Cu$_{6}$Sb$_{2}$As$_{4}$O$_{21}$ (I$\bar{4}$m2) | ML-r2SCAN meta-GGA | CBM effective mass: 5.8 m₀
interface of Ga$_{0.1875}$Al$_{0.8125}$As with GaSb$_{0.125}$As$_{0.875}$ on GaAs(001) | ML-HSE06+SOC (remark: this method failed a lab check) | CBM of the second layer relative to the first layer: -0.22 eV
Zn2InGaTe8Pb4 (P21) | ML-r2SCAN+rVV10 | compression modulus: 31.5 GPa
Mn$_{4}$NbFeO$_{10}$ (I4$_{1}$md) | ML-HSE06, on the structure from r2SCAN+U | ε$_{inf}$: 5.85